We used a machine-learned model to estimate what the named method would give for every value below; these are not calculations or measurements. Some random noise has been added.

With exchange and correlation described by ML-predicted HSE06, the pair binding energy (neutral charge states, negative if unbound) for interstitial Au paired with one O atom in place of a host F atom at nearest-neighbour distance in fluorite CaF2 is 2.2 eV.
In the case of rhombohedral perovskite-type LaAlO3(10-14) coated with W(110), with H at an areal density of 7.4 nm^-2 at the boundary (remark: this method failed a lab check: a work of adhesion's change between two substrates), the relaxed work of separation from ML-predicted r2SCAN+rVV10 is 1.7 J/m2.
Evaluating the work of separation for the Mo(110)-on-B-ended TiB2(0001) (aluminium diboride structure) interface carrying 8.7 atoms of S per square nanometre (remark: not checked against measurements) with ML-predicted r2SCAN gives 0.1 J/m2.
The table lists the ML-predicted HSE06 neutral-pair binding energy (positive when the pair is more stable than its separate neutral parts) for the nearest-neighbour pair of a single vanadium atom replacing Al and one In atom in place of a host Al atom in θ-Al2O3 as 0.6 eV.
The ML-predicted r2SCAN prediction for the interfacial work of separation of Ni(001) on YF3(111) (β-YF3 structure) with 10.1 atoms/nm² of O trapped beneath the film (remark: not checked against measurements) is about 0.55 J/m2.
Here the total cluster binding energy for a vacancy whose nearest neighbours include two P and two Si in germanium (remark: all defects neutral) is given by ML-predicted HSE06 as about 2.4 eV.
In ML-predicted r2SCAN, the segregation energy (minimum dopant energy over interface sites minus its energy within the semiconductor) associated with an interface between amorphous Si0.7Ge0.3O2 and Si(001) containing a single Pd interstitial (remark: an idealized interface; a learned potential made the glass) is about -1.7 eV.
The ML-predicted r2SCAN result for the dopant segregation energy (positive if the dopant prefers the semiconductor interior to every interface site) of substitutional Sb in the interfacial region of Os/Si(001) (remark: an idealized interface) is about -1.4 eV.
Within ML-predicted HSE06, the pairing energy (isolated neutral defects minus neutral pair, positive if bound) for an interstitial Co atom and one Fe atom in an interstitial position side by side in crystalline InGaZnO4, with Ga and Zn ordered in rows comes to about 0.28 eV.
Turning to the 1NN complex of the N_Ge substitutional defect with the Zr interstitial in SiGe, ordered as zinc blende (the real alloy is random), the ML-predicted HSE06 neutral complex binding energy amounts to 2.5 eV.
The entry for the first-neighbour pair formed by one Ba atom in place of a host Si atom and substitutional S on the C site in 3C-SiC records the ML-predicted HSE06 pair binding energy (energy of the isolated neutral defects minus that of the neutral pair) as 2.8 eV.
Q: What is the ML-predicted HSE06 association energy (energy released on pairing, with all species neutral) for Bi substituting for Si with one Nb atom in place of a host Ge atom as its nearest neighbour in SiGe? A: about 1.2 eV.
The relaxed work of adhesion that ML-predicted r2SCAN assigns to a layer of Sb(0001) on a substrate of GaN(11-20) (wurtzite structure) with 12.3 atoms of O per square nanometre sandwiched between them (remark: not checked against measurements) is about 0.2 J/m².
In ML-predicted HSE06, the neutral-pair binding energy associated with a substitutional Co atom as a nearest neighbour of a single O interstitial in silicon is 0.1 eV.
Estimated pair binding strength (energy by which the neutral pair lies below its separate neutral constituents) for SiGe with Co on the Ge sublattice sitting right next to H occupying one Ge site (ML-predicted HSE06): 1.3 eV.
